Estimated by a model fitted to DFT

formula & method & remark & interfacial work of separation [J/m²] \\
\hline
Fm-3m TiC(100) on P42/mnm TiO2(101) & ML-r2SCAN+rVV10 & this method failed a lab check: work of separation & 1.15 \\
hexagonal Ta₃AlC₂(0001) grown on rhombohedral PtCoO₂(011̄2) & ML-r2SCAN+rVV10 & - & 4.17 \\